Estimated by a model fitted to DFT

monoclinic HfO2 in P21/c, vacant Hf site directly beside Ba at a site normally held by Hf
functional: surrogate HSE06
remark: shallow levels aren't counted
position of the 0/-2 level above the VBM: 1.79 eV

beta-Ga2O3 in C2/m, Si occupying one Ga site with the Ta_Ga substitutional defect as its nearest neighbour
functional: surrogate HSE06
remark: shallow levels aren't counted
transition level for +2/+1 relative to the VBM: 3.55 eV

BN in F-43m, C on the N site paired with a F atom at an interstitial site
functional: ML-predicted HSE06
remark: shallow levels aren't counted
ε(0/-2) − E_V: 3.05 eV

wurtzite AlN, interstitial iron beside sulfur at a nitrogen site
functional: estimated HSE06
remark: shallow levels aren't counted
thermodynamic charge transition level (0/-1) from the valence band: 5.59 eV

monoclinic ZrO2 in P21/c, V_Zr-V_Zr complex
functional: ML-estimated HSE06
remark: shallow levels aren't counted
thermodynamic 0/-1 level above the valence band: 1.71 eV

α-quartz SiO2, C_i-O_i complex
functional: surrogate HSE06
remark: shallow levels aren't counted
transition level for +2/+1 relative to the VBM: 0.6 eV

bixbyite Y2O3, nearest-neighbor pair of an extra, interstitial nickel atom and an extra, interstitial hydrogen atom
functional: estimated HSE06
remark: shallow levels aren't counted
+2/+1 level relative to the VBM: 2.64 eV

zinc-blende SiGe, Ga on Si's site next to Zn on Ge's site, an ordered alloy
functional: ML-predicted HSE06
remark: shallow levels aren't counted
transition level above valence band (-2/-3): 0.55 eV

bulk 2H-WSe2, nearest-neighbour pair of an extra Ni atom between lattice sites and a vacant W site
functional: ML-estimated HSE06
remark: shallow levels aren't counted
energy of the -1/-2 transition above the valence band top: 0.87 eV

alpha-Ge, Au on Ge's site next to Be on Ge's site
functional: surrogate HSE06
remark: shallow levels aren't counted
0/-1 thermodynamic level (from VBM): 0.15 eV

C in Fd-3m, Na interstitial beside interstitial H
functional: ML-HSE06
remark: shallow levels aren't counted
location of ε(+2/+1) above the valence band edge: 0.4 eV

alpha-quartz GeO2, C replacing an O atom next to Zn at a Ge site
functional: ML-predicted HSE06
remark: shallow levels aren't counted
transition level above valence band (+1/0): 2.93 eV

fluorite CaF2, B substituting for Ca paired with an extra, interstitial O atom
functional: ML-HSE06
remark: shallow levels aren't counted
thermodynamic charge transition level (0/-1) from the valence band: 3.85 eV

Hf0.5Zr0.5O2 in hafnia's polar orthorhombic form, with Hf and Zr in alternate (001) planes, Ga on Hf's site next to interstitial O
functional: ML-estimated HSE06
remark: shallow levels aren't counted
+2/+1 thermodynamic level (from VBM): 0.65 eV

4H-SiC, Ba_C-C_Si pair
functional: ML-estimated HSE06
remark: shallow levels aren't counted
ε(-1/-2) referenced to the valence band edge: 2.66 eV

2H-WS2, nearest-neighbour configuration of substitutional C on the S site and a single C atom replacing S
functional: surrogate HSE06
remark: shallow levels aren't counted
0/-1 level, VBM-referenced: 0.98 eV

wurtzite GaN in P63mc, substitutional Y on the Ga site and a single Ga vacancy side by side
functional: surrogate HSE06
remark: shallow levels aren't counted
0/-1 charge-state transition energy above the VBM: 1.46 eV

bixbyite In2O3, Mo on the In sublattice paired with the O vacancy at nearest-neighbour distance
functional: surrogate HSE06
remark: shallow levels aren't counted
transition level for +5/+4 relative to the VBM: 0.98 eV

bixbyite Sc2O3, Mn on Sc's site next to interstitial Li
functional: ML-HSE06
remark: shallow levels aren't counted
position of the 0/-1 level above the VBM: 4.2 eV

2H-MoS2 in P63/mmc, C on S's site next to Na on Mo's site
functional: estimated HSE06
remark: shallow levels aren't counted
ε(0/-1) − E_V: 0.52 eV

B4 ZnO, nearest-neighbour pair of substitutional Ca on the Zn site and I substituting for O
functional: ML-HSE06
remark: shallow levels aren't counted
transition level above valence band (+2/+1): 0.23 eV

zinc-blende InP, Ba_In-C_P pair
functional: estimated HSE06
remark: shallow levels aren't counted
transition level above valence band (0/-1): 0.54 eV

rutile TiO2 in P42/mnm, Mg_Ti-P_O pair
functional: surrogate HSE06
remark: shallow levels aren't counted
+5/+3 level relative to the VBM: 1.47 eV

rhombohedral LaAlO3, S substituting for O as a nearest neighbour of C on the O sublattice
functional: ML-estimated HSE06
remark: shallow levels aren't counted
transition level above valence band (-1/-2): 3.55 eV